# Properties predicted by machine learning for real and hypothetical materials

With ML-r2SCAN, we obtain for the (110) face of cubic MgN3 (Fm-3m) an O adsorption energy (r2SCAN) of 0.8 eV. Calculations on the (110) face of tetragonal AlZr4 (I4/m) with ML-BEEF-vdW, on RPBE's structures yield a ΔE_ads of O* (DFT, BEEF-vdW) of -3.0 eV. Calculations on the (102) face of tetragonal InLaY2 (P4/mmm) with ML-RPBE yield an oxygen adsorption energy calculated with the RPBE functional of -3.3 eV. With an ML model of the study of adsorption in HSE06 (starting from r2SCAN's structures), we obtain for the (010) face of triclinic C9H6O2 (P-1) an energy of hydrogen adsorption with the Heyd–Scuseria–Ernzerhof (HSE06) functional of 0.5 eV. With ML-RPBE, we obtain for the (011) face of orthorhombic AuTiW (Imma) a hydrogen adsorption energy calculated with the RPBE functional of -0.6 eV. With an ML model of the study of adsorption in HSE06+D4 (starting from r2SCAN's structures), we obtain for the (001) face of orthorhombic B4CEr2 (Pbam) an E_ads of NH3 (HSE06+D4) of -1.6 eV. With ML-r2SCAN, we obtain for the (12-1) face of triclinic Al5Te7 (P-1) a H adsorption energy (r2SCAN) of 0.0 eV. Calculations on the (0001) face of hexagonal Pt9ScZn4 (P6_3/mmc) with an ML model of the study of adsorption in HSE06 (starting from r2SCAN's structures) yield a CO adsorption energy (HSE06) of -1.7 eV. With an ML model of the study of adsorption in HSE06 (starting from r2SCAN's structures), we obtain for the (10-10) surface of Y3As2Se (P-3m1) an energy of fluorine adsorption with the Heyd–Scuseria–Ernzerhof (HSE06) functional of -2.9 eV. With ML-RPBE, we obtain for the (11-20) surface of Sr3Al8Ag4 (P-62m) an OH adsorption energy (RPBE) of -1.7 eV. With an ML model of the study of adsorption in HSE06+D4 (starting from r2SCAN's structures), we obtain for the (02-21) face of rhombohedral B6NdSc12 (R-3m) a Cl adsorption energy (HSE06+D4) of -3.6 eV. Calculations on the (110) face of tetragonal CoSb2Ti2 (P422) with ML-r2SCAN yield a C adsorption energy (r2SCAN) of 1.9 eV. With ML-RPBE, we obtain for the (0001) face of rhombohedral C5NbTb2Ti2 (R3m) an oxygen adsorption energy calculated with the RPBE functional of -1.6 eV. With an ML model of the study of adsorption in HSE06 (starting from r2SCAN+rVV10's structures), we obtain for the (102) face of tetragonal Be3Cd3Na3P13Sn6 (I-42m) an energy of sulfur adsorption with the Heyd–Scuseria–Ernzerhof (HSE06) functional of -0.8 eV. With an ML model of the study of adsorption in HSE06+D4 (starting from r2SCAN's structures), we obtain for the (111) face of cubic NiRh2Se4 (Fd-3m) a H adsorption energy (HSE06+D4) of -0.4 eV. Calculations on the (001) face of monoclinic MgN4Pt14SbSc4 (P2_1/m) with ML-RPBE yield a hydrogen adsorption energy calculated with the RPBE functional of -0.4 eV. With ML-r2SCAN, we obtain for the (311) face of tetragonal PdSbTe (P4/mbm) a ΔE_ads(OH) at the r²SCAN level of 0.3 eV. With ML-r2SCAN, we obtain for the (100) face of tetragonal Bi2Ni (I4/mcm) a ΔE_ads(COOH) at the r²SCAN level of -0.5 eV. Calculations on the (110) surface of Sc3Ga4Cu4Pd (Immm) with an ML model of the study of adsorption in HSE06 (starting from r2SCAN's structures) yield an energy of hydrogen adsorption with the Heyd–Scuseria–Ernzerhof (HSE06) functional of -0.6 eV. With ML-RPBE, we obtain for the (331) face of cubic Ru3Se4 (Fd-3m) a CO adsorption energy (RPBE) of -1.6 eV. With ML-BEEF-vdW, on RPBE's structures, we obtain for the (001) face of monoclinic Au5B3Mn4 (Cm) an adsorption energy ΔE_ads of OOH calculated with the BEEF-vdW functional of 4.0 eV. Calculations on the (201) face of tetragonal MoTiZr (P4/nmm) with an ML model of the study of adsorption in HSE06 (starting from r2SCAN's structures) yield a CO adsorption energy (HSE06) of -3.4 eV. Calculations on the (11-20) face of hexagonal Ce2Hf3Sb2 (P-6m2) with an ML model of the study of adsorption in HSE06 (starting from r2SCAN's structures) yield an energy of oxygen adsorption with the Heyd–Scuseria–Ernzerhof (HSE06) functional of -3.4 eV. With ML-RPBE, we obtain for the (111) face of orthorhombic GdHoPd4 (Pmmm) a CH3 adsorption energy (RPBE) of 0.7 eV. Calculations on the (001) face of monoclinic Cs3FSb (C2/m) with an ML model of the study of adsorption in HSE06 (starting from r2SCAN+rVV10's structures) yield a CO adsorption energy (HSE06) of -0.2 eV. With ML-RPBE, we obtain for the (100) face of monoclinic AgBa3ClO6Te (P2_1/m) a carbon adsorption energy calculated with the RPBE functional of 4.5 eV. Calculations on the (001) face of orthorhombic GaRu3Te8 (Immm) with ML-RPBE yield a hydrogen adsorption energy calculated with the RPBE functional of -0.1 eV. With an ML model of the study of adsorption in HSE06 (starting from r2SCAN+rVV10's structures), we obtain for the (12-30) surface of Mn3Te4 (P63/m) an energy of sulfur adsorption with the Heyd–Scuseria–Ernzerhof (HSE06) functional of 0.0 eV. Calculations on the (104) face of tetragonal Au2Cu5Pd (I4/mmm) with ML-r2SCAN yield a ΔE_ads(CO) at the r²SCAN level of -1.3 eV. With ML-r2SCAN, we obtain for the (0001) face of trigonal C32HgSi32 (P-3m1) a S adsorption energy (r2SCAN) of -0.7 eV. With ML-RPBE, we obtain for the (210) face of orthorhombic Ca3GaSb3 (Pnma) a hydrogen adsorption energy calculated with the RPBE functional of 0.4 eV. Calculations on the (111) face of monoclinic AgHC2O2 (P2_1/c) with ML-RPBE yield a hydrogen adsorption energy calculated with the RPBE functional of 0.3 eV.